Estimates from a network trained on simulations:

At the ML-r2SCAN+rVV10 level, RbK2NaI4 (space group P2/m) shows a m_e* of 0.34 m₀.